Estimates from a network trained on simulations for real and hypothetical materials:

According to ML-r2SCAN, the interface between Ni3La and amorphous HfO2 (remark: a learned potential made the glass) has a work per unit area to separate the interface without relaxation of 2.49 J/m^2.

At the ML-HSE06 level, amorphous Ge-La-O-N (cation ratio Ge:La = 76:24, N/(N+O) = 0.27) (remark: a learned potential made the glass) shows an estimated electronic band gap taking tail states into account of 3.83 eV.

According to ML-r2SCAN, Rh7Ir2TcGa2Ca3 (R-3m) has a shear elastic modulus of 66 GPa.

At the ML-r2SCAN with HSE06's shift level, amorphous Ge31Te49S20 (remark: a learned potential made the glass; this method failed a lab check) shows an estimated optical band gap Eg from the Tauc plot of 0.69 eV.

At the ML-r2SCAN+rVV10 level, the (110) facet of terbium monosulfide (Pm-3m) shows a work function φ of 2.62 eV.

At the ML-r2SCAN level, the (0001) surface of K3La3ZrO8 (R-3m) shows a surface energy per unit area of 0.51 J/m^2.

According to ML-r2SCAN, the (110) facet of CsGe (P-43n) has an IP of 2.12 eV.

At the ML-RPBE level, the (100) surface of CuMnVO4 (Cmcm) shows a ΔE_N (RPBE) of 1.87 eV.

According to an ML model of the study of adsorption in HSE06+D4 (starting from r2SCAN's structures), the (100) facet of HgAgV4Mg2NaO14 (P1) has a ΔE_N* (HSE06+D4) of 2.64 eV.

At the ML-r2SCAN level, Zn2AsP (Cc) (at 300 K) shows a κ_lat without phonon-isotope scattering of 3.5 W/(m·K).

At the ML-r2SCAN+rVV10 level, Pd(111) on top of TiC(001) (remark: this method failed a lab check) shows a separation work of 3.21 J/m^2.

According to ML-r2SCAN, Rh9Ta6Mg2Ca11 (P6_3/m) has an electrical resistivity at 300 K of 90 micro-ohm cm.

According to ML-r2SCAN+U, Zn7Mn8Li8Si7O41 (Fddd) has an effective hole mass of 6.5 m₀.

At the ML-r2SCAN+rVV10 level, SnCl2·2H2O (P2_1/c) shows an estimated VBM–CBM gap of 4.12 eV.

According to ML-HSE06, K3Cr4O12(PO4) (Cc) has a static relative permittivity of 6.32.

At the ML-r2SCAN level, copper containing dissolved yttrium at 750 kelvin shows a GB segregation free energy of -1.42 eV.